Compound	Symmetry	Functional	Interband ε2 (1.25 eV)
MnInCo4C3	P4mm	ML-r²SCAN	29.3
Ta₂NbCo	Fm3̄m	ML-r²SCAN	50.8
CuV2Ta	Fm-3m	ML-r²SCAN	38.2
ordered W₀.₂₅Mo₀.₇₅Re	C2	ML-r²SCAN	37.0